ML-r2SCAN+rVV10 predicts that the ML SnSe/Nb2CS2 interface has a unrelaxed work of separation of 0.43 J/m². ML-r2SCAN with HSE06's shift gives amorphous La22.2Al19.7O48.8N9.3 (remark: a learned potential made the glass; this method failed a lab check) a predicted Tauc gap of 4.07 eV. ML-r2SCAN+rVV10 with HSE06 band edges gives monolayer ZrS3 on Ru(10-10) (remark: this method failed a lab check) an electron barrier of 0.17 eV. ML-HSE06 gives KNaLiP7 (P212121) an electronic permittivity of 5.16. ML-r²SCAN gives the (110) surface of Hf3Ga2 (P4/mbm) a work function of 4.07 eV. ML-r²SCAN gives amorphous W-Zr-B (19 at.% Zr and 15 at.% B, balance W) (remark: a learned potential made the glass; the modulus is about 15% above a fully relaxed glass's) a Young's modulus of 190 GPa. ML-r²SCAN predicts that hexagonal Co3Ga (P63/mmc, no. 194) has a shear modulus of 56 GPa. ML-r2SCAN+U predicts that the (100) surface of monoclinic Cr2MnNa2O6 (C2/m, no. 12) (from the bulk band edges) has an ionization energy of 3.06 eV. ML-r2SCAN+rVV10 gives bilayer NbFeSe3 (remark: this method failed a lab check) a work of separation of 0.325 J/m². ML-r2SCAN+U gives the Mg–Ni exchange defect in orthorhombic MgNi2O4 (Cmcm, no. 63) (charge: 0) an energy to exchange two nearby atoms of 0.37 eV. ML-HSE06+SOC predicts that In0.6875Ga0.3125P/Zn0.6875Mg0.3125S0.3125Se0.6875 on GaAs(001) (remark: this method failed a lab check) has a hole barrier from the first layer into the second of 0.88 eV. ML-r²SCAN predicts that BaSO3 (Pm) (remark: without LO-TO splitting) has a highest zone-center phonon frequency of 992 cm-1.